Cd7Ti3Sb2O18 (P2, #3) by ML-HSE06, on the structure from r2SCANh -> HSE06 electronic dielectric constant 4.5
amorphous Nd0.9Ta0.1O1.6 on Si by ML-r2SCAN with hybrid band edges (remark: a learned potential made the glass; this method failed a lab check; 4f levels left out) -> barrier height for electrons going from Si to Nd0.9Ta0.1O1.6 1.7 eV
BaGa2O7B2 (R32, #155) by ML-DFT-r2SCAN (remark: without LO-TO splitting) -> highest-frequency Γ mode without LO–TO splitting 1301 cm⁻¹
Cu2PbSSe2 (Imm2, #44), (101) face by ML-BEEF-vdW, on RPBE's structures -> E_ads(H) from BEEF-vdW -0.1 eV
Ti(0001) on NbC(001) by ML-r2SCAN+rVV10 (remark: this method failed a lab check) -> W_sep 4.0 J m⁻²
amorphous Bi2O3-SrO (38.7 mol% SrO, balance Bi2O3) by ML-r2SCAN with HSE06's shift (remark: a learned potential made the glass; this method failed a lab check) -> estimated Tauc optical gap 3.0 eV
Ag2CdI4 (I-4) by ML-r2SCAN and r2SCAN+rVV10 -> ε_inf 4.6
Bi (R-3m), dilute Ni solute by ML-r2SCAN+rVV10 -> E_sol relative to the pure solute element 1.8 eV
In0.25Al0.75As0.3125P0.6875/AlGaP (12.5% Al) on a (001) AlAs substrate by ML-HSE06 + SOC (remark: this method failed a lab check) -> barrier height for holes going from In0.25Al0.75As0.3125P0.6875 to Al0.125Ga0.875P -0.3 eV
AgFe(SO4)2 (P1) by ML-r2SCAN+U -> estimated energy gap 1.5 eV
IrO2(110) contact to 1L-MoSSe (S side down) by ML-r2SCAN+rVV10 -> unrelaxed work of separation W_sep 0.5 J m⁻²
Mg3Sr/a-Al2O3 gate stack, with 2 O/nm² at the interface by ML-DFT-r2SCAN (remark: a learned potential made the glass; this method failed a lab check) -> effective work function (EWF) 3.2 eV
BiRu3Mg2 (P-62c, #190) by ML-DFT-r2SCAN -> B0 125 GPa
SnSO3 (P21/c, #14), (100) face by ML-DFT-r2SCAN -> VBM depth below vacuum 6.1 eV
La3Cu3Al (I4/mmm) by ML-DFT-r2SCAN -> shear modulus 16 GPa
BaTiO3/LaGaO3 on a (001) KSbO3 substrate by an ML model of a dielectric-dependent hybrid + SOC (remark: this method failed a lab check) -> barrier height for electrons going from BaTiO3 to LaGaO3 2.1 eV